Surrogate-model predictions for known or invented materials:

We ran ML-r2SCAN+rVV10 on melt-quenched amorphous Te-P-Ag (17 at.% P and 12 at.% Ag, balance Te) (remark: a learned potential made the glass) and found that its Young's modulus is 25.3 GPa. When melt-quenched amorphous Ge-S-Te (39 at.% S and 14 at.% Te, balance Ge) is calculated with ML-r2SCAN+rVV10 (remark: a learned potential made the glass), the Young's modulus is 29.9 GPa. We ran ML-r2SCAN+rVV10 on melt-quenched amorphous P-H (5 at.% H, balance P, 3.464 g/cc) (remark: a learned potential made the glass) and found that its Young's modulus is 217 GPa. We ran ML-r2SCAN+rVV10 on melt-quenched amorphous Ge-Sb-Te-Se (24 at.% Sb, 21 at.% Te and 14 at.% Se, balance Ge) (remark: a learned potential made the glass) and found that its Young's modulus is 33.6 GPa. We ran ML-r2SCAN+rVV10 on melt-quenched amorphous zinc yttrium germanium oxide (Zn0.75Y0.22Ge0.03O1.14) (remark: a learned potential made the glass) and found that its Young's modulus is 92 GPa. When a-Mo-B-Fe (22 at.% B and 21 at.% Fe, balance Mo) is calculated with ML-DFT-r2SCAN (remark: a learned potential made the glass; the modulus is about 15% above a fully relaxed glass's), the Young's modulus is 200 GPa. We ran ML-r2SCAN+rVV10 on melt-quenched amorphous Bi-S-Al (20 at.% S and 16 at.% Al, balance Bi) (remark: a learned potential made the glass) and found that its Young's modulus is 30.5 GPa. When melt-quenched amorphous silicon phosphorus magnesium oxide (Si0.75P0.16Mg0.09O1.99) is calculated with ML-r2SCAN+rVV10 (remark: a learned potential made the glass), the Young's modulus is 64 GPa. When melt-quenched amorphous Si20.8Zr20O14.2N45 is calculated with ML-r2SCAN+rVV10 (remark: a learned potential made the glass), the Young's modulus is 167 GPa. We ran ML-r2SCAN+rVV10 on amorphous Sn59Ga29Si12 oxide (remark: a learned potential made the glass) and found that its Young's modulus is 119 GPa. We ran ML-r2SCAN+rVV10 on melt-quenched amorphous zirconium lanthanum yttrium oxide (Zr0.49La0.4Y0.11O1.745) (remark: a learned potential made the glass) and found that its Young's modulus is 107 GPa. When amorphous Si50Mo32Ba18 oxide is calculated with ML-r2SCAN+rVV10 (remark: a learned potential made the glass), the Young's modulus is 45.9 GPa. We ran ML-r2SCAN+rVV10 on melt-quenched amorphous C-N-F (43 at.% N and 6 at.% F, balance C, 2.538 g/cc) (remark: a learned potential made the glass) and found that its Young's modulus is 264 GPa. We ran ML-r2SCAN+rVV10 on melt-quenched amorphous Te-W-Ti (31 at.% W and 10 at.% Ti, balance Te) (remark: a learned potential made the glass) and found that its Young's modulus is 40.1 GPa. When melt-quenched amorphous C-Si-H-O (30 at.% Si, 26 at.% H and 5 at.% O, balance C, 2.632 g/cc) is calculated with ML-r2SCAN+rVV10 (remark: a learned potential made the glass), the Young's modulus is 228 GPa. We ran ML-r2SCAN+rVV10 on amorphous Y45Ni26Si20Sc9 oxide (remark: a learned potential made the glass) and found that its Young's modulus is 106 GPa. When melt-quenched amorphous hafnium tantalum silicon oxide (Hf0.65Ta0.32Si0.03O2.16) is calculated with ML-r2SCAN+rVV10 (remark: a learned potential made the glass), the Young's modulus is 129 GPa. When melt-quenched amorphous lead silicon oxide (Pb0.66Si0.34O1.34) is calculated with ML-r2SCAN+rVV10 (remark: a learned potential made the glass), the Young's modulus is 37.7 GPa. We ran ML-r2SCAN+rVV10 on amorphous Sc68Zr24B8 oxide (remark: a learned potential made the glass) and found that its Young's modulus is 135 GPa. When melt-quenched amorphous Al34.5Si9.2O28.7N27.6 is calculated with ML-r2SCAN+rVV10 (remark: a learned potential made the glass), the Young's modulus is 196 GPa. We ran ML-r2SCAN+rVV10 on melt-quenched amorphous SiC4.5N1.643 (2.820 g/cc) (remark: a learned potential made the glass) and found that its Young's modulus is 318 GPa. When amorphous Cu56Si44 oxynitride with 39% N is calculated with ML-r2SCAN+rVV10 (remark: a learned potential made the glass), the Young's modulus is 101 GPa. We ran ML-r2SCAN+rVV10 on melt-quenched amorphous Si-Se-Ge (20 at.% Se and 19 at.% Ge, balance Si) (remark: a learned potential made the glass) and found that its Young's modulus is 76 GPa. When melt-quenched amorphous Si22Y18O37.8N22.2 is calculated with ML-r2SCAN+rVV10 (remark: a learned potential made the glass), the Young's modulus is 121 GPa.